Approximate values from a learned model (not simulated directly)

Q: What does ML-DFT-r2SCAN give for amorphous ZrO2 with a crystalline NiPt overlayer, with 7 O/nm² at the interface (remark: a learned potential made the glass; this method failed a lab check)?
A: The EWF is 5.94 eV.

Task: estimate the ML-DFT-r2SCAN result for Al3Nb on amorphous Al2O3 (remark: a learned potential made the glass; this method failed a lab check).
Answer: EWF 3.73 eV

Task: estimate the ML-DFT-r2SCAN result for amorphous HfO2 with a crystalline AgIr overlayer, with 4.5 O/nm² at the interface (remark: a learned potential made the glass; this method failed a lab check).
Answer: EWF 5.68 eV

Q: What does ML-DFT-r2SCAN give for amorphous HfO2 with a Be3La overlayer (remark: a learned potential made the glass; this method failed a lab check)?
A: The EWF is 3.30 eV.

Q: What does ML-DFT-r2SCAN give for amorphous ZrO2 with a BaMo overlayer (remark: a learned potential made the glass; this method failed a lab check)?
A: The EWF is 3.56 eV.

Task: estimate the ML-DFT-r2SCAN result for amorphous HfSiO4 with a Ti3Mo overlayer (remark: a learned potential made the glass; this method failed a lab check).
Answer: EWF 3.97 eV

Q: What does ML-DFT-r2SCAN give for NiIr on amorphous HfO2 (remark: a learned potential made the glass; this method failed a lab check)?
A: The EWF is 4.55 eV.

Task: estimate the ML-DFT-r2SCAN result for Al3Ta on amorphous Al2O3 (remark: a learned potential made the glass; this method failed a lab check).
Answer: EWF 3.71 eV

Q: What does ML-DFT-r2SCAN give for amorphous Al2O3 with a Hf3Ga overlayer (remark: a learned potential made the glass; this method failed a lab check)?
A: The EWF is 3.72 eV.

Q: What does ML-DFT-r2SCAN give for amorphous SiO2 with an In3Pb overlayer (remark: a learned potential made the glass; this method failed a lab check)?
A: The EWF is 3.94 eV.

Task: estimate the ML-DFT-r2SCAN result for amorphous Al2O3 with a crystalline NbAlRe2 overlayer, with 2 O/nm² at the interface (remark: a learned potential made the glass; this method failed a lab check).
Answer: EWF 4.24 eV

Q: What does ML-DFT-r2SCAN give for crystalline Mo3WC4 on amorphous HfO2 with 2 O/nm² between them (remark: a learned potential made the glass; this method failed a lab check)?
A: The EWF is 4.87 eV.